Estimated by a model fitted to DFT

| formula | theory | work of separation [J/m²] |
|---|---|---|
| zircon-type YVO₄ (100) grown on rhombohedral KNdS₂ (0001) | ML-estimated r2SCAN+rVV10 | 0.36 |
| monoclinic BiO₂ (100) grown on trigonal GeO₂ (101̄0) | ML-estimated r2SCAN+rVV10 | 1.52 |